According to ML-r2SCAN, ordered TiSe₀.₅S₁.₅(0001) surface (P3̄m1, No. 164) has an E_surf of 0.07 J m⁻². According to ML-r2SCAN, quasi-harmonic to first order, AgFeO₃ (Pm3̄m, No. 221) has a mean linear thermal expansion coefficient at 300 K from r2SCAN of 11.9 ×10⁻⁶ K⁻¹. At the ML-r2SCAN+rVV10 level, the vanadium (110)/yttrium hexaboride (111) interface (remark: this method failed a lab check) shows a work of interfacial separation per unit area of 3.82 J m⁻². At the ML-r2SCAN+rVV10 with HSE06 band edges level, the platinum (111)/strontium orthotitanate (001) interface shows a Φ_Bn of 1.41 eV. At the ML-r2SCAN level, scandium in nickel at 650 K shows a grain-boundary segregation free energy ΔG_seg of -0.93 eV. At the ML-r2SCAN level, Li₃Rh(112̄0) surface (P6₃/mmc, No. 194) shows an E_surf of 0.70 J m⁻². According to ML-r2SCAN, WBe₃(101̄1) surface (R3̄m, No. 166) has an adsorption energy E_ads of H at the r2SCAN level of -1.06 eV. At the ML-r2SCAN+rVV10 level, Cs₂AgNbSe₄ (Fddd, No. 70) (temp. 300 K) shows a κ_lat without phonon-isotope scattering of 0.43 W/(m K). According to ML-HSE06 + SOC, the interface of aluminum phosphide with AlGaAs (6.25% Al), pseudomorphic on GaAs(001) (remark: this method failed a lab check) has a valence-band offset (AlP minus Al₀.₀₆₂₅Ga₀.₉₃₇₅As) of -0.89 eV. According to ML-r2SCAN, quasi-harmonic to first order, Sc₃Nb₃Mo₄B₂₀ (Imm2, No. 44) has a mean linear thermal expansion coefficient at 300 K from r2SCAN of 5.5 ×10⁻⁶ K⁻¹. At the ML-r2SCAN level, NbNi₂B₂ (I4/mmm, No. 139) shows a bulk modulus B of 279 GPa. According to ML-r2SCAN, a-(HfO₂)₀.₇₅₁(ZrO₂)₀.₁₄₄(B₂O₃)₀.₀₆₆(P₂O₅)₀.₀₃₉ (remark: a learned potential made the glass) has an ε(0) of 16.4. According to ML-r2SCAN+rVV10, strontium digermanide(102̄) surface (P2₁/m, No. 11) has a work function of 3.28 eV. According to an ML model of a learned potential, a-(La₂O₃)₀.₄₁₉(SiO₂)₀.₅₂₉(Ta₂O₅)₀.₀₅₁ has a mass per unit volume of 5.26 g/cc. According to ML-r2SCAN, the (0001) surface of Na6AgSc14As7S14 (R-3) has an E_surf of 0.46 J m⁻². At the ML-r2SCAN+rVV10 level, ScHf3(CN2)3N3 (P21) shows a bulk modulus B of 136 GPa.